1. KBaAs in P-6m2: ML-HSE06 hybrid DFT electronic permittivity 7.13